- CaPO3F·2H2O in P-1: ML-r2SCAN+rVV10 hole mass 15.5 m_e
- Sr3VSi2O8 in P-3m1, no. 164: ML-r2SCAN+U hole mass 7.3 m_e
- BiGeBO5 in P31, no. 144: ML-r2SCAN hole mass 2.71 m_e
- Co3(TaO4)2 in P21, no. 4: ML-r2SCAN+U hole mass 11.8 m_e
- ordered Sr2LiTe0.75Se0.25As in P63/mmc, no. 194: ML-r2SCAN+rVV10 hole mass 0.64 m_e
- CaZn2O3 in Amm2: ML-r2SCAN hole mass 2.04 m_e
- NaGaBr4 in P61: ML-r2SCAN+rVV10 hole mass 6.1 m_e
- Sm8Si4O14Te5Se in I41/amd, no. 141: ML-r2SCAN hole mass 1.19 m_e